Estimated by a model fitted to DFT

SiC in P63mc, Cr migration by the vacancy mechanism, 4H, on Si's site, paired with a vacancy of Si, charge -2 / surrogate DFT-r2SCAN / migration barrier 3.77 eV